Estimated by a model fitted to DFT

The lutetium–manganese complex (LuHf–MnHf) in monoclinic HfO2 [P21/c] was studied in estimated HSE06 (remark: shallow levels aren't counted), where its transition level above valence band (-1/-2) equals 2.1 eV.